ML-r2SCAN+rVV10 predicts that non-crystalline 85.1TiO2–14.9La2O3 (mol%) (remark: a learned potential made the glass) has a mass density of 4.7 g/cm^3. ML-r2SCAN meta-GGA gives a-Fe67B19Zr14 (remark: a learned potential made the glass) a mass density of 7.2 g/cm^3. ML-r2SCAN+rVV10 gives non-crystalline 62Bi2O3–38Nb2O5 (mol%) (remark: a learned potential made the glass) a mass density of 7.1 g/cm^3. ML-r2SCAN+rVV10 predicts that non-crystalline 28.2Al2O3–53.8TiO2–17.9HfO2 (mol%) (remark: a learned potential made the glass) has a mass density of 4.6 g/cm^3. ML-r2SCAN+rVV10 gives amorphous Al62Te38 oxide (remark: a learned potential made the glass) a mass density of 4.3 g/cm^3. ML-r2SCAN+rVV10 gives non-crystalline As39Sb12S49 (remark: a learned potential made the glass) a mass density of 3.7 g/cm^3. ML-r2SCAN+rVV10 predicts that non-crystalline 75.8SiO2–15.5P2O5–8.7B2O3 (mol%) (remark: a learned potential made the glass) has a mass density of 2.3 g/cm^3. ML-r2SCAN+rVV10 predicts that non-crystalline 25.8In2O3–46.5SnO2–27.7GeO2 (mol%) (remark: a learned potential made the glass) has a mass density of 6.3 g/cm^3. ML-r2SCAN+rVV10 predicts that non-crystalline 50.4La2O3–49.6ZrO2 (mol%) (remark: a learned potential made the glass) has a mass density of 6.0 g/cm^3. ML-r2SCAN meta-GGA predicts that a-W61B28Ta11 (remark: a learned potential made the glass) has a mass density of 16.4 g/cm^3. ML-r2SCAN+rVV10 predicts that amorphous Si93Ni7 oxynitride with 28% N (remark: a learned potential made the glass) has a mass density of 2.6 g/cm^3. ML-r2SCAN+rVV10 gives non-crystalline La0.48Hf0.37Si0.15O0.755N0.67 (remark: a learned potential made the glass) a mass density of 7.1 g/cm^3. ML-r2SCAN+rVV10 gives non-crystalline Si0.78Al0.22O0.868N0.682 (remark: a learned potential made the glass) a mass density of 2.8 g/cm^3. ML-r2SCAN+rVV10 predicts that non-crystalline Hf0.97Ba0.03O0.327N1.095 (remark: a learned potential made the glass) has a mass density of 10.1 g/cm^3. ML-r2SCAN+rVV10 gives non-crystalline 58.7TiO2–32.6ZrO2–8.7Ta2O5 (mol%) (remark: a learned potential made the glass) a mass density of 5.2 g/cm^3. ML-r2SCAN+rVV10 gives non-crystalline 42TiO2–39SnO2–19SiO2 (mol%) (remark: a learned potential made the glass) a mass density of 4.6 g/cm^3. ML-r2SCAN+rVV10 predicts that non-crystalline 24.2La2O3–22.6Sc2O3–38.7HfO2–14.5Al2O3 (mol%) (remark: a learned potential made the glass) has a mass density of 6.0 g/cm^3. ML-r2SCAN+rVV10 gives non-crystalline Al0.64Si0.24B0.12O0.95N0.447 (remark: a learned potential made the glass) a mass density of 2.9 g/cm^3. ML-r2SCAN+rVV10 predicts that non-crystalline 22.7Ta2O5–33.1GeO2–29.4ZrO2–14.7HfO2 (mol%) (remark: a learned potential made the glass) has a mass density of 6.4 g/cm^3. ML-r2SCAN+rVV10 gives amorphous Nb55Al45 oxide (remark: a learned potential made the glass) a mass density of 4.0 g/cm^3. ML-r2SCAN+rVV10 gives non-crystalline Ge43As20Te11Sn26 (remark: a learned potential made the glass) a mass density of 5.7 g/cm^3. ML-r2SCAN+rVV10 predicts that non-crystalline 56.3SiO2–19.8Al2O3–24ZrO2 (mol%) (remark: a learned potential made the glass) has a mass density of 3.1 g/cm^3. ML-r2SCAN+rVV10 predicts that non-crystalline 28TiO2–27ZrO2–23SrO–22SiO2 (mol%) (remark: a learned potential made the glass) has a mass density of 4.1 g/cm^3. ML-r2SCAN+rVV10 gives non-crystalline Al0.57Sc0.28Ti0.15O0.691N0.589 (remark: a learned potential made the glass) a mass density of 3.5 g/cm^3.